Estimates, from a fitted model

Columns: ML-estimated thermal conductivity k [W/(m K)]; ML-estimated ΔH_f [eV/at.]; ML-estimated Hill shear modulus [gigapascals]; ML-estimated volume per atom [Å³]
Fe$_{6}$Ni$_{2}$S$_{2}$O$_{17}$: 4.77 -1.62 53 11.05
Mg$_{2}$MoO$_{5}$: 3.90 -2.57 49.0 12.27
AlSiTe3 (P-3): 1.25 -0.37 16.0 29.4
Cu$_{0.68}$Ag$_{0.3}$In$_{0.7}$P$_{0.3}$Te$_{2}$: 1.02 -0.23 16.6 29.4
La$_{2}$Er$_{2}$Lu$_{2}$Pd$_{6}$O$_{21}$: 3.14 -2.11 77 12.02
AlAgO: 35.0 -1.60 46.8 13.45
OPrS$_{2}$Sb: 1.71 -1.83 29.5 21.5
KAg3O2: 1.02 -0.54 11.6 19.22
RbAgTe: 1.03 -0.70 13.7 33.2
Sc$_{0.76}$Yb$_{1.24}$Si$_{2}$O$_{7}$: 4.27 -3.51 69 12.15
RhSbTa: 5.00 -0.41 52 18.07
Mo$_{4}$P$_{2}$O$_{13}$: 8.1 -2.17 68 11.57
KY$_{0.95}$Eu$_{0.05}$W$_{2}$O$_{8}$: 3.14 -2.72 37.7 13.16
KFePt$_{2}$O$_{6}$: 5.3 -1.15 38.8 13.84
As$_{2}$Au$_{3}$K$_{3}$: 0.98 -0.45 11.2 27.2
Al(InS$_{2}$)$_{3}$: 1.19 -0.92 23.4 22.7
PbSe$_{0.25}$S$_{0.75}$: 1.52 -0.50 28.7 26.8
Eu3Er2Si2NiAs6: 1.71 -1.12 38.3 23.1
Sc4CdTe7: 1.34 -1.25 22.2 29.7
Sn$_{3}$Ni$_{8}$Ge (Fm$\bar{3}$m, no. 225): 21.8 -0.26 48.8 13.22
SnCl4: 1.25 -1.07 4.60 31.7
KBaBO$_{3}$: 1.74 -2.82 20.4 15.91
Ba$_{2}$La$_{2}$NiCr$_{2}$O$_{12}$: 1.96 -2.68 40.2 13.94
CaCl$_{1.2}$Br$_{0.8}$: 2.01 -2.61 10.9 29.8